Task: estimate the ML-r2SCAN+rVV10 result for the 1L-h-BN/RhTe$_{2}$ interface.
Answer: W$_{ad}$ (unrelaxed) 0.25 J/m^2

Q: What does ML-r2SCAN+rVV10 give for the 1L-WSSe (Se side down)/Ag(111) interface?
A: The W$_{ad}$ (unrelaxed) is 0.61 J/m^2.

Q: What does ML-r2SCAN+rVV10 give for the 1L-SnSe$_{2}$/PtTe$_{2}$ interface?
A: The W$_{ad}$ (unrelaxed) is 0.31 J/m^2.

Task: estimate the ML-r2SCAN+rVV10 result for the 1L-BiOI/Fe(100) interface.
Answer: W$_{ad}$ (unrelaxed) 0.74 J/m^2

Q: What does ML-r2SCAN+rVV10 give for the 1L-PtTe$_{2}$/As(0001) interface?
A: The W$_{ad}$ (unrelaxed) is 0.30 J/m^2.

Q: What does ML-r2SCAN+rVV10 give for monolayer SnS on NiSi2(111)?
A: The W$_{ad}$ (unrelaxed) is 0.92 J/m^2.

Task: estimate the ML-r2SCAN+rVV10 result for the 1L-SnS$_{2}$/ZrSiS interface.
Answer: W$_{ad}$ (unrelaxed) 0.24 J/m^2

Q: What does ML-r2SCAN+rVV10 give for monolayer PtTe2 on Rh(100)?
A: The W$_{ad}$ (unrelaxed) is 2.18 J/m^2.

Q: What does ML-r2SCAN+rVV10 give for the 1L-MoSSe (S side down)/Al(111) interface?
A: The W$_{ad}$ (unrelaxed) is 0.47 J/m^2.

Task: estimate the ML-r2SCAN+rVV10 result for the 1L-MoSe$_{2}$/NiTe$_{2}$ interface.
Answer: W$_{ad}$ (unrelaxed) 0.30 J/m^2

Q: What does ML-r2SCAN+rVV10 give for monolayer GaTe on Pb(110)?
A: The W$_{ad}$ (unrelaxed) is 0.32 J/m^2.

Q: What does ML-r2SCAN+rVV10 give for the 1L-PdSe$_{2}$/NiSi$_{2}$(110) interface?
A: The W$_{ad}$ (unrelaxed) is 1.46 J/m^2.